orthorhombic Ba2ZnAs2(010) with a rhombohedral Zr3O(0001) overlayer was studied in ML-r2SCAN+rVV10 with HSE06 band edges (remark: this method failed a lab check), where its Ec − EF at the interface equals 0.06 eV.

monoclinic Ba3Fe2PdF12 (barium iron palladium fluoride) in No. 5 was studied in ML-r²SCAN (remark: without LO-TO splitting), where its maximum zone-center phonon frequency (no LO-TO splitting) equals 540 cm^-1.

Within ML-r²SCAN, a-Ca0.71Ti0.22Fe0.07 (remark: a learned potential made the glass; the modulus is about 15% above a fully relaxed glass's) is found to have a Young's modulus of 20.9 GPa.

Fm-3m Al(111) on R-3 BaSnF6(10-10) was studied in ML-r2SCAN+rVV10 (remark: this method failed a lab check), where its interface separation energy equals 0.50 J/m^2.

Within ML-r2SCAN with HSE06 band edges, an Er dopant on a Ca site (ErCa) in tetragonal Sr4CaO5 (strontium calcium oxide) in No. 87 (remark: further charges may be stable; 4f levels left out) is found to have a transition level ε(+1/0) measured from the VBM of 4.92 eV.

Within ML-r²SCAN, triclinic NaNdSiO4 in No. 1 is found to have a κL (avg., isotopically pure, 300 K, r2SCAN-BTE) of 2.38 W m⁻¹ K⁻¹.

orthorhombic RhF4 (rhodium fluoride) in No. 43 was studied in ML-PBEsol+U, where its ε(0) equals 5.17.

Within ML-r2SCAN with hybrid band edges, amorphous Be2Y2O5 on monolayer WS2 (remark: a learned potential made the glass; this method failed a lab check) is found to have a conduction band offset (insulator minus the semiconductor) of 3.30 eV.

Within ML-HSE, Cu in an interstitial position (Cu_i) in orthorhombic SiO2 in No. 20 (remark: further charges may be stable) is found to have a transition level ε(+1/0) measured from the VBM of 5.42 eV.

Within ML-r2SCAN+rVV10, melt-quenched amorphous B0.68Al0.32O1.5 (remark: a learned potential made the glass) is found to have a mass density of 2.19 g/cm3.

Within ML-r2SCAN and r2SCAN+rVV10, spinel Y2ZnSe4 is found to have an ε(0) of 14.5.

tetragonal InAgIr2F12 (indium silver iridium fluoride) in No. 119 was studied in ML-HSE, where its ε_inf equals 2.73.

orthorhombic CsBi2F7 (cesium bismuth fluoride) in No. 65 was studied in ML-r²SCAN, where its conduction-band effective mass equals 0.77 m₀.

Within ML-r2SCAN+rVV10, rhombohedral Sr7B2Se9S in No. 148 is found to have an average linear thermal expansion coefficient at room temperature of 14.5 ppm/K.

The (110) surface of cubic NbPtAl intermetallic in No. 216 was studied in ML-r²SCAN, where its surface energy γ equals 2.41 J/m^2.

melt-quenched amorphous AlSrLuHfOxNy (Al:Sr:Lu:Hf = 36:28:19:17, O:N = 65:35) was studied in ML-r²SCAN (remark: a learned potential made the glass), where its εs equals 13.7.